| crystal | space group | theory | remark | maximum zone-center phonon frequency (no LO-TO splitting) [1/cm] |
|---|---|---|---|---|
| Ba5Sr2O5(O2)2 | P-1 | ML-r2SCAN | without LO-TO splitting | 837 |